Pd4Hg3Te2 (P-4m2, no. 115) by ML-r²SCAN+rVV10 → estimated bandgap energy 0.0 eV